Rough figures, taken from calculations and perturbed at random

Q: What does approximate HSE06 give for the Al_Y-Zr_Y complex in C-type Y2O3?
A: The charge-neutral pair binding energy is 0.24 eV.

Q: What does approximate r2SCAN give for the -5 state of the La_Hf-V_Hf pair in polar orthorhombic HfO2 (remark: The r2SCAN search in 96 sites also met a path whose top is at only about 2.7 eV)?
A: The migration enthalpy (within the (0 1 0) plane) is 3.42 eV.

Task: estimate the approximate HSE06 result for Sc occupying one Al site with the N interstitial as its nearest neighbour in wurtzite AlN (P63mc).
Answer: energy of the -1/-3 transition above the valence band top 4.98 eV

Task: estimate the approximate HSE06 result for a vacant Be site beside a Be vacancy in alpha-BeO (remark: v_Be–v_Be(-3) may not be converged; v_Be–v_Be can rearrange into a lower defect).
Answer: E_C − ε(-2/-3) 6.54 eV

Task: estimate the approximate HSE06 result for a nearest-neighbor pair of interstitial H and F replacing an O atom in θ-Al2O3 (C2/m).
Answer: binding energy (positive if they attract) (F_O(+1) + H_i(+1) → F_O–H_i(+2)) -0.47 eV

Task: estimate the approximate HSE06 result for a complex of Sr on the Hf site and substitutional Y on the Hf sublattice in HfZrO4 (Pc) (an ordered alloy).
Answer: neutral binding energy 0.66 eV

Task: estimate the approximate HSE06 result for the Al_Si-B_Si complex in β-Si3N4.
Answer: defect-pair binding energy for Al_Si(0) + B_Si(0) → Al_Si–B_Si(0) 0.79 eV

Q: What does approximate HSE06 give for La on Zr's site next to Sc on Zr's site in m-ZrO2 (remark: the host may rearrange around La_Zr–Sc_Zr(0))?
A: The binding energy (positive if they attract) (between neutral defects) is 1.87 eV.

Q: What does approximate HSE06 give for selenium in place of one phosphorus atom next to the phosphorus vacancy in zinc-blende InP (remark: at or just beyond a band edge in HSE06)?
A: The (+4/+2) level measured from the valence band maximum is 0.51 eV.

Q: What does approximate HSE06 give for Li substituting for Zn beside F at an O site in crystalline InGaZnO4, with Ga and Zn ordered in rows?
A: The binding energy (positive if they attract) (F_O(+1) + Li_Zn(+1) → F_O–Li_Zn(+2)) is 0 eV.

Task: estimate the approximate HSE06 result for a nearest-neighbor pair of Zr at a La site and Ge substituting for La in hexagonal La2O3 (remark: the host may rearrange around Ge_La–Zr_La(+3)).
Answer: energy of the +3/+2 transition above the valence band top 1.13 eV

Q: What does approximate HSE06 give for a Zr_Si substitution beside substitutional N on the O sublattice in alpha-quartz SiO2 (P3221)?
A: The binding energy with pair and constituents neutral is -0.18 eV.

Task: estimate the approximate HSE06 result for Mg substituting for Ti beside a Mg_Ti substitution in anatase TiO2 (remark: the host may rearrange around Mg_Ti–Mg_Ti(-1)).
Answer: thermodynamic charge transition level (-1/-4) from the valence band 1.29 eV

Task: estimate the approximate r2SCAN result for the 0 state of Ar in interstitial configuration in LaAlO3 (R-3c) (rhombohedral).
Answer: diffusion barrier (in all three dimensions) 0.71 eV

Task: estimate the approximate HSE06 result for As on Si's site next to interstitial C in 4H-SiC.
Answer: pair binding energy for a Fermi level at mid-gap 0 eV

Q: What does approximate HSE06 give for one B atom in place of a host Mg atom and B substituting for Mg side by side in rock-salt MgO?
A: The complex binding energy for total charge +2 is 0.38 eV.

Q: What does approximate HSE06 give for Y on Ca's site next to Y on Ca's site in fluorite CaF2 (remark: the host may rearrange around Y_Ca–Y_Ca(0))?
A: The transition level above valence band (+2/0) is 8.04 eV.

Q: What does approximate r2SCAN give for Zn migration by the vacancy mechanism in Sc2O3 (Ia-3) (bixbyite, on Sc's site, paired with a vacancy of Sc, charge -4) (remark: The guest and the vacancy have formal charges of one sign, so they may repel, and be kept together only by the definition)?
A: The migration enthalpy (in all three dimensions) is 1.71 eV.

Task: estimate the approximate HSE06 result for In on Ga's site next to Li on Ga's site in wurtzite GaN (P63mc).
Answer: binding energy in the neutral charge state -0.66 eV

Q: What does approximate HSE06 give for a nearest-neighbor pair of Si at a B site and a Mg atom occupying a B site in h-BN (P63/mmc)?
A: The ε(+2/+1) referenced to the valence band edge is -0.09 eV.

Q: What does approximate HSE06 give for Cl at an O site next to a vacancy on the Cu site in cuprite Cu2O?
A: The energy gain upon Cl_O(+1) + v_Cu(-1) → Cl_O–v_Cu(0) is 2.11 eV.

Task: estimate the approximate HSE06 result for a C interstitial beside substitutional Si on the C sublattice in diamond.
Answer: ε(0/-2) − E_V 4.02 eV

Task: estimate the approximate HSE06 result for the Sb interstitial with charge -1 in zinc-blende ZnTe (remark: The final single points moved r2SCAN's barrier by +0.14 eV, so it depends on the k-points, or on which electronic state a run finds).
Answer: energy barrier for diffusion (excluding formation) (in all three dimensions) 0.74 eV

Q: What does approximate HSE06 give for Ca in place of one Ga atom next to an In atom occupying a Ga site in β-Ga2O3 (C2/m)?
A: The ε(0/-1) − E_V is 0.17 eV.